Surrogate-model predictions for materials that may not exist (not simulated directly)

formula & space group & system & method & remark & result \\
\hline
Mo$_{2}$BN & #44 & neutral molybdenum monovacancy, Mo-rich growth conditions & ML-DFT (r2SCAN) & - & E$_{f}$ 2.35 eV \\
Cs$_{2}$K$_{2}$Cd$_{3}$O$_{5}$ & #2 & temperature: 300 & ML-DFT (r2SCAN) & - & lattice contribution to the thermal conductivity at 300 K (directional average, single isotope per element, r2SCAN + BTE) 0.79 W/m·K \\
NdTa2Ge2 & P-3m1 & (0001) surface & ML-r2SCAN+rVV10 & - & WF 2.76 eV \\
Au$_{4}$InSi & #8 & - & ML-DFT (r2SCAN) & - & Drude plasma energy ħΩ_p 5.37 eV \\
Li$_{5}$SbO & #12 & - & ML-r2SCAN+rVV10 & - & formation energy -1.22 eV per atom \\
Ag$_{3}$Ru electrode on ZrO$_{2}$, interfacial oxygen 2 nm⁻² & - & - & ML-DFT (r2SCAN) & a learned potential made the glass & ideal work of separation with unrelaxed surfaces 1.67 J/m^2 \\
BaTiO$_{3}$/LaLu$_{0.25}$Al$_{0.75}$O$_{3}$ heterostructure, strained to NaTaO$_{3}$ (001) & - & - & an ML model of a dielectric-dependent hybrid with spin–orbit coupling & this method failed a lab check & CBM of LaAl$_{0.75}$Lu$_{0.25}$O$_{3}$ relative to BaTiO$_{3}$ 2.85 eV \\
InP$_{0.875}$As$_{0.125}$/In$_{0.1875}$Al$_{0.8125}$As$_{0.375}$Sb$_{0.625}$ heterostructure, strained to GaSb (001) & - & - & ML-HSE06 with spin–orbit coupling & this method failed a lab check & CBM of In$_{0.1875}$Al$_{0.8125}$As$_{0.375}$Sb$_{0.625}$ relative to InAs$_{0.125}$P$_{0.875}$ 0.89 eV \\